These calculated values have been blurred a little, so none is exact.

When O as an interstitial at the interface of Si0.75Ge0.25 on Si(001) (1.69×10¹⁴ per cm²) (remark: the alloy is an ordered stand-in; a nearly equal site gives another shift) is treated with approximate HSE06, the relative energy of the interface interstitial (main interface site as zero) is about -0.04 eV.
We consider Sc in place of Ga or In at the interface of In0.5Ga0.5As on InP(001) (1.43×10¹⁴ per cm²), for which the approximate HSE06 energy difference ΔE (Ga site in the bulk-like region of In0.5Ga0.5As minus main interfacial site) is about 0.24 eV.
Applied to the Ge/Si(111) heterojunction with F incorporated interstitially at the interface (impurity sheet density 1.95×10¹⁴ cm⁻²) (remark: another sort of site lies lower), approximate HSE06 gives the energy change on moving from the main interface site to an interstitial site in the bulk of germanium as about 0.1 eV.
With approximate r2SCAN, the energy change on moving from the main interface site to an interstitial site in the bulk of silicon for F as an interstitial at the interface of Si0.75Ge0.25 on Si(110) (1.19×10¹⁴ per cm²) (remark: the alloy is an ordered stand-in) is 0.04 eV.
